Estimated by a model fitted to DFT

Q: What does ML-DFT-r2SCAN give for S migration by the vacancy mechanism in SiC (P63mc) (4H, on C's site, paired with a vacancy of C, charge 0)?
A: The migration barrier is 4.03 eV.